README: all listed values are machine-learned estimates of what the stated method would give and should not be cited as calculations or measurements. Some random noise has been added.

If you need the E_bind for neutral defects (positive if bound) for Te on O's site next to Te on O's site in ceria (CeO2) (Fm-3m), estimated hybrid DFT (HSE06) gives 0.83 eV.
The association energy (> 0 is attractive) for neutral pair from neutral constituents that estimated hybrid DFT (HSE06) assigns to a defect pair of a Sb substitutional on O and a Ge substitutional on Zn (SbO–GeZn) in zinc oxide (ZnO) is 2.03 eV.
Question: For the Ag_Ti–As_Ti center in anatase TiO2, what is the pairing energy for neutral pair from neutral constituents (energy released on pairing) in estimated hybrid DFT (HSE06)? Answer: 3.3 eV.
The binding energy (positive if they attract) (between neutral defects) obtained with estimated hybrid DFT (HSE06) for a complex of a gold interstitial and antimony at the nitrogen position (Auᵢ–Sb_N) in aluminum nitride AlN is 0.41 eV.
For the binding energy (positive if they attract) (between neutral defects) for the complex formed by a Na dopant on a Zn site and a Pt dopant on a Zn site (Na_Zn–Pt_Zn) in wurtzite zinc monoxide (P6_3mc, hexagonal), the estimated hybrid DFT (HSE06) value is 2.5 eV.
Property: complex binding energy (neutral pair from neutral constituents, energy cost of separating the pair); system: tantalum replacing silicon paired with zinc replacing silicon in tetragonal hafnium silicate (HfSiO4) (I4_1/amd); estimated hybrid DFT (HSE06) value: 5.3 eV.
If you need the binding energy (energy cost of separating the pair) for neutral pair from neutral constituents for Sr on Hf's site next to interstitial S in HfO2 (Pca21), estimated hybrid DFT (HSE06) gives about 2.1 eV.
For the binding energy Eb (energy cost of separating the pair) for neutral pair from neutral constituents of W_i–F_Te in zinc-blende CdTe, estimated hybrid DFT (HSE06) yields 1.4 eV.
For a system consisting of a defect pair of Pd at an interstitial site and a Br atom occupying a N lattice site (Pd_i–Br_N) in gallium nitride, the estimated hybrid DFT (HSE06) binding energy E_b (positive if bound) for neutral defects is 1.1 eV.
The pairing energy (energy released on pairing) for neutral pair from neutral constituents that estimated hybrid DFT (HSE06) assigns to a silver–sulfur defect pair (Ag_C–S_i) in diamond (C) is 2.6 eV.
In the estimated hybrid DFT (HSE06) description of the complex formed by La-site Ca and H in an interstitial position in A-lanthanum oxide, the pair binding energy (neutral defects, energy cost of separating the pair) is about 4.5 eV.
The pairing energy (neutral pair from neutral constituents, energy cost of separating the pair) obtained with estimated hybrid DFT (HSE06) for Pt substituting for Si paired with Mo substituting for Si in zircon-type hafnium silicate is 1.75 eV.
According to estimated hybrid DFT (HSE06), the association energy for neutral defects (energy cost of separating the pair) for interstitial Fe next to interstitial S in zinc-blende ZnS (F-43m) equals 2.2 eV.
In the case of a pair made of the Ni interstitial and a Re substitutional on Si in 4H-CSi, the binding energy of the complex (energy cost of separating the pair) for neutral pair from neutral constituents from estimated hybrid DFT (HSE06) is 2.9 eV.
When nickel at an interstitial site paired with scandium at an interstitial site (Ni_{i}–Sc_{i}) in fluorite ceria is treated with estimated hybrid DFT (HSE06), the binding energy E_b (positive = bound) for neutral pair from neutral constituents is about 0.6 eV.
For a system consisting of a pair made of the carbon interstitial and the zirconium interstitial (C_i–Zr_i) in indium phosphide, the estimated hybrid DFT (HSE06) binding energy (positive means attraction) for neutral defects is 2.3 eV.
The binding energy Eb (neutral pair from neutral constituents, > 0 is attractive) obtained with estimated hybrid DFT (HSE06) for a bismuth–fluorine defect pair (Bi_Se–F_i) in 2H-WSe2 is 0.9 eV.
With exchange and correlation described by estimated hybrid DFT (HSE06), the pair binding energy (neutral defects, > 0 is attractive) for the (Ru_Zn–Cr_i) defect complex in cubic zinc telluride is 2.5 eV.
